formula & space group & method & hole mass [m₀] \\
\hline
Cd2(CN2)F2 & C2/m, #12 & ML-r2SCAN meta-GGA & 1.58 \\